Estimates, from a fitted model

Table. ML-estimated band gap [eV].
Cd0.98Mn0.02Te: 1.58
Y1.99La0.01Mo4O15: 3.51
AgSb0.8As0.2Se2: 0.92
Ca1 P1 Se3 Tl1: 1.93
Al1 Ba6 Br1 O7: 4.23
Al1 Cs1 S2: 4.70
Eu0.8Sr0.2Ga2As2: 0.65
Cd3 Cl4 O2 Zn1: 3.62